Predictions of a model fitted to DFT for materials that may not exist (not calculations).

Cu5 Pd1 Sc6 (space group Cmmm), (112) slab
functional: ML-r2SCAN meta-GGA
surface energy: 1.43 J/m²

BaCu2Sb3 (space group I4/mmm), (110) surface
functional: ML-r²SCAN+rVV10
surface energy: 0.64 J/m²

C13H13OP (space group Pc), (100) surface
functional: ML-r²SCAN+rVV10
surface energy: 0.08 J/m²

Tc1 Zr1 (space group Pm-3m), (111) slab
functional: ML-r2SCAN meta-GGA
surface energy: 2.57 J/m²

Al10 C6 In3 N6 Sc1 (space group P1), (100) slab
functional: ML-r2SCAN meta-GGA
surface energy: 1.91 J/m²

Na2FeO4 (sodium ferrate) (space group Cmcm), (111) slab
functional: ML-r²SCAN+U+rVV10
surface energy: 0.51 J/m²

Ta5Si3C (space group P63/mcm), (0001) surface
functional: ML-r2SCAN meta-GGA
surface energy: 2.57 J/m²

CaCoNiCu (space group F-43m), (110) surface
functional: ML-r2SCAN meta-GGA
surface energy: 0.81 J/m²

Al2 Ca1 Ir1 Na1 Ni8 (space group P4/nmm), (001) slab
functional: ML-r2SCAN meta-GGA
surface energy: 0.28 J/m²

Pd2 Te6 V1 (space group C2/m), (100) slab
functional: ML-r²SCAN+rVV10
surface energy: 0.28 J/m²

Ag5 La4 Ru2 (space group P2/m), (21-2) slab
functional: ML-r2SCAN meta-GGA
surface energy: 0.82 J/m²

ScAlO3 (space group R-3), (01-15) surface
functional: ML-r2SCAN meta-GGA
surface energy: 1.58 J/m²

Re4IrC (space group Pmm2), (010) surface
functional: ML-DFT (PBEsol)
surface energy: 3.32 J/m²

Ni2 Pd1 Pt1 (space group P4/mmm), (101) slab
functional: ML-r2SCAN meta-GGA
surface energy: 1.96 J/m²

Mn24Al4Ge3B (space group Fddd), (111) surface
functional: ML-r2SCAN meta-GGA
surface energy: 1.63 J/m²

Ca8As2S5 (space group I4/mmm), (112) surface
functional: ML-r2SCAN meta-GGA
surface energy: 0.73 J/m²